# Properties predicted by machine learning for known or invented materials (not calculations)

* Mn3FePd2Au7 (No. 157): ML-r²SCAN incompressibility 141 GPa
* TaCr4As3S (No. 12): ML-GGA-PBEsol incompressibility 162 GPa
* MgAl3Si2P6Rh20 (No. 8): ML-r²SCAN incompressibility 211 GPa
* Hf2ScSn3 (No. 186): ML-r²SCAN incompressibility 94 GPa